Predictions of a model fitted to DFT for materials that may not exist (not simulated directly)

ML-r²SCAN run on Sr16Nb7Ge3N7O29 (P3) finished: ionic part of the relative permittivity = 16.2
ML-r2SCAN+rVV10 run on Na3In4Sn5BiPt2 (No. 225) finished: interband ε2 at 1 eV = 42.6
ML-r²SCAN run on Mg3Al6Zn6Ga17Rh (No. 6) finished: ρλ product along the least favorable axis = 27.7 ×10⁻¹⁶ Ω m²
ML-r2SCAN+rVV10 run on cesium potassium molybdenum selenide (CsKMoSe4) (No. 11) finished: effective mass of holes in the c direction = 2.46 m₀